Within ML-r2SCAN+D3, a-Ga<sub>18</sub>Ge<sub>6</sub>Te<sub>76</sub> (at.%) (remark: a learned potential made the glass) is found to have a per-atom formation energy of -0.1 eV/atom. a-Mg<sub>0.61</sub>Si<sub>0.39</sub>O<sub>0.943</sub>N<sub>0.298</sub> was studied in ML-DFT-r2SCAN (remark: a learned potential made the glass), where its per-atom formation energy equals -2.4 eV/atom. Within ML-DFT-r2SCAN, amorphous Mg39La31Al23Si7 oxide (remark: a learned potential made the glass) is found to have a per-atom formation energy of -3.2 eV/atom. Within ML-DFT-r2SCAN, amorphous Si55Y24Sr21 oxide (remark: a learned potential made the glass) is found to have a per-atom formation energy of -3.3 eV/atom. Within ML-r2SCAN+D3, a-As<sub>13</sub>Sb<sub>8</sub>S<sub>79</sub> (at.%) (remark: a learned potential made the glass) is found to have a per-atom formation energy of 0.0 eV/atom. Within ML-DFT-r2SCAN, a-Al<sub>0.49</sub>Si<sub>0.37</sub>La<sub>0.14</sub>O<sub>1.026</sub>N<sub>0.44</sub> (remark: a learned potential made the glass) is found to have a per-atom formation energy of -2.5 eV/atom. Within ML-DFT-r2SCAN, a-Si<sub>0.69</sub>Ta<sub>0.22</sub>Al<sub>0.09</sub>O<sub>1.856</sub>N<sub>0.14</sub> (remark: a learned potential made the glass) is found to have a per-atom formation energy of -2.8 eV/atom. a-(SiO<sub>2</sub>)<sub>0.726</sub>(Al<sub>2</sub>O<sub>3</sub>)<sub>0.185</sub>(Y<sub>2</sub>O<sub>3</sub>)<sub>0.089</sub> was studied in ML-DFT-r2SCAN (remark: a learned potential made the glass), where its per-atom formation energy equals -3.1 eV/atom.